Surrogate-model predictions

| Formula | Functional | Remark | Result |
|---|---|---|---|
| platinum(111) on top of ditungsten boride (101) | ML-predicted r²SCAN+rVV10 | this method has passed no lab check, and failed one on pairs that react | separation work 5.25 J/m2 |
| monoclinic Ni₃Sn₄(001)/α-MoB(001) | ML-predicted r²SCAN+rVV10 | - | ideal work of separation (W_sep) 2.75 J/m2 |
| Im-3m Fe(111) on Fm-3m Au(110) | ML-predicted r²SCAN+rVV10 | - | ideal work of separation (W_sep) 3.38 J/m2 |
| α-Pt₂Si(101)/hexagonal technetium(0001) | ML-predicted r²SCAN+rVV10 | - | ideal work of separation (W_sep) 3.53 J/m2 |